- a-SiO₂-TiO₂-Al₂O₃-La₂O₃ (molar ratio 77.2:14.1:5.4:3.3): ML-r²SCAN with HSE06's shift (remark: a learned potential made the glass; this method failed a lab check) predicted E_Tauc 4.77 eV
- La₂Fe₅Ni₃B₂ (0001) surface (P6mm): an ML model of the study of adsorption in HSE06+D4 (starting from r²SCAN's structures) hydrogen adsorption energy E_ads at the HSE06-D4 level -1.01 eV